Rb2MgCrCl6 in I4/mmm was studied in ML-r2SCAN+U shifted to the HSE06 gap, where its refractive index at 589 nm equals 1.7.

triclinic Br3ClCuIn in No. 1 was studied in ML-r2SCAN+rVV10 shifted to the HSE06 gap, where its refractive index at 589 nm equals 2.1.

Within ML-r2SCAN shifted to the HSE06 gap, NaTi3O3N3H3Cl in P63/mmc is found to have a refractive index at 589 nm of 2.2.

Within ML-r2SCAN+U shifted to the HSE06 gap, hexagonal Ca2O8V3 in No. 186 is found to have a refractive index at 589 nm of 2.3.

triclinic Li2Se2SnTe2Th in No. 2 was studied in ML-r2SCAN+rVV10 shifted to the HSE06 gap, where its refractive index at 589 nm equals 3.6.

Within ML-r2SCAN shifted to the HSE06 gap, monoclinic Cl2F4TcTl2 in No. 12 is found to have a refractive index at 589 nm of 2.0.

Within an ML model of an independent-particle absorption spectrum (r2SCAN, shifted to HSE06's gap), tetragonal La2O5Se2Ti2 in No. 139 is found to have a refractive index at 589 nm of 2.7.

NaAgHg2F8 in Cmmm was studied in ML-r2SCAN shifted to the HSE06 gap, where its refractive index at 589 nm equals 2.0.

Within ML-r2SCAN+rVV10 shifted to the HSE06 gap, rhombohedral AsNSnTh in No. 166 is found to have a refractive index at 589 nm of 4.5.

Within ML-r2SCAN+rVV10 shifted to the HSE06 gap, tetragonal Ba5Br8Cl2 in No. 85 is found to have a refractive index at 589 nm of 1.9.

rhombohedral Cs2F12La3Na in No. 166 was studied in ML-r2SCAN shifted to the HSE06 gap, where its refractive index at 589 nm equals 1.5.

Within ML-r2SCAN+rVV10 shifted to the HSE06 gap, monoclinic Al2K2Se3Te in No. 5 is found to have a refractive index at 589 nm of 2.3.

monoclinic CaGa3O7Y in No. 4 was studied in ML-r2SCAN shifted to the HSE06 gap, where its refractive index at 589 nm equals 1.8.

Within ML-r2SCAN shifted to the HSE06 gap, monoclinic Cd2K2O4Sr in No. 12 is found to have a refractive index at 589 nm of 1.9.

Within ML-r2SCAN+rVV10 shifted to the HSE06 gap, triclinic MnC6H2O4N2·2H2O in No. 2 is found to have a refractive index at 589 nm of 1.8.

orthorhombic CaSe2Sn in No. 58 was studied in ML-r2SCAN+rVV10 shifted to the HSE06 gap, where its refractive index at 589 nm equals 3.9.

orthorhombic BaOSZn in No. 63 was studied in ML-r2SCAN shifted to the HSE06 gap, where its refractive index at 589 nm equals 2.2.

Within ML-r2SCAN+rVV10 shifted to the HSE06 gap, monoclinic Rb2S7Sb4 in No. 15 is found to have a refractive index at 589 nm of 3.0.

monoclinic CaCl4Tl in No. 14 was studied in ML-r2SCAN+rVV10 shifted to the HSE06 gap, where its refractive index at 589 nm equals 2.0.

triclinic CaF14H2Sb2 in No. 2 was studied in ML-r2SCAN shifted to the HSE06 gap, where its refractive index at 589 nm equals 1.4.

rhombohedral F6NiOs in No. 148 was studied in ML-r2SCAN+U shifted to the HSE06 gap, where its refractive index at 589 nm equals 1.7.

monoclinic As3In10Sb3Te6 in No. 4 was studied in ML-r2SCAN+rVV10 shifted to the HSE06 gap, where its refractive index at 589 nm equals 4.1.

Within ML-r2SCAN+rVV10 shifted to the HSE06 gap, monoclinic C6F10O5 in No. 4 is found to have a refractive index at 589 nm of 1.5.

Within ML-r2SCAN shifted to the HSE06 gap, K4Hf3Ag2F18 in P-3m1 is found to have a refractive index at 589 nm of 1.5.

triclinic Li2S3Y in No. 2 was studied in ML-r2SCAN shifted to the HSE06 gap, where its refractive index at 589 nm equals 2.4.

Within ML-r2SCAN+U shifted to the HSE06 gap, CaCr2PaO6 in P1 is found to have a refractive index at 589 nm of 2.3.

Within ML-r2SCAN shifted to the HSE06 gap, tetragonal AsBiFeNbO8 in No. 99 is found to have a refractive index at 589 nm of 2.4.

Within ML-r2SCAN shifted to the HSE06 gap, rhombohedral La2O6SrZr in No. 146 is found to have a refractive index at 589 nm of 2.0.

Within ML-r2SCAN+rVV10 shifted to the HSE06 gap, triclinic C12H28Ge12S2 in No. 2 is found to have a refractive index at 589 nm of 2.2.

Within ML-r2SCAN shifted to the HSE06 gap, rhombohedral O24P6Ti3W in No. 146 is found to have a refractive index at 589 nm of 1.9.

ThHSBr in R3m was studied in ML-r2SCAN+rVV10 shifted to the HSE06 gap, where its refractive index at 589 nm equals 2.4.

orthorhombic NaO3 in No. 44 was studied in ML-r2SCAN shifted to the HSE06 gap, where its refractive index at 589 nm equals 1.7.